ML-r2SCAN gives La2Hf12Ge4AuO3 [R3] a ħω_p of 2.0 eV. ML-r2SCAN gives orthorhombic TaRhIrPd [#47] a ħω_p of 4.6 eV. ML-r2SCAN predicts that In2Pd5As [I4/mmm] has a ħω_p of 4.6 eV. ML-r2SCAN predicts that Fe3In2Sc [P6/mmm] has a r2SCAN plasma frequency of 3.1 eV. ML-r2SCAN gives monoclinic Sr2Au6Pt [#12] a ħω_p of 4.2 eV. ML-r2SCAN gives rhombohedral La3Ni2Si7 [#166] a ħω_p of 3.3 eV. ML-r2SCAN+rVV10 predicts that ScTe2 [R-3m] has a ħω_p of 3.6 eV. ML-r2SCAN predicts that tetragonal Ti2Mn4PtW3Au2 [#115] has a ħω_p of 2.6 eV. ML-r2SCAN gives Hf4PdAu [P4/mmm] a ħω_p of 3.8 eV. ML-r2SCAN predicts that trigonal La6Al8V4Fe9Ag3 [#156] has a ħω_p of 1.5 eV. ML-r2SCAN gives tetragonal Sc4AlGe6Si [#119] a ħω_p of 3.7 eV. ML-r2SCAN gives orthorhombic Sr2MgAg3 [#69] a ħω_p of 4.9 eV. ML-r2SCAN predicts that tetragonal BaMgCuGe2 [#119] has a ħω_p of 4.0 eV. ML-r2SCAN gives MgMn2Al15 [P-62m] a ħω_p of 3.2 eV. ML-r2SCAN predicts that tetragonal Ca2Ni4GaIr3 [#115] has a ħω_p of 3.1 eV. ML-r2SCAN gives monoclinic V12P5C5 [#12] a ħω_p of 2.3 eV. ML-r2SCAN+rVV10 gives trigonal Th4Ag3Te4Se2 [#156] a ħω_p of 2.0 eV. ML-r2SCAN gives Na4Mg4ScSnPb3 [I-4m2] a ħω_p of 2.5 eV. ML-r2SCAN gives WMoCo2P4 [P-6m2] a ħω_p of 3.8 eV. ML-r2SCAN predicts that monoclinic Tb4RhCd [#3] has a ħω_p of 1.8 eV. ML-r2SCAN predicts that tetragonal Y4TiZn5 [#123] has a ħω_p of 3.0 eV. ML-r2SCAN predicts that tetragonal Y16CuSi11 [#81] has a ħω_p of 1.2 eV. ML-r2SCAN gives monoclinic Sc3Zn4Ge4 [#12] a ħω_p of 3.2 eV. ML-r2SCAN gives tetragonal BaPd4Sn12 [#123] a ħω_p of 3.9 eV.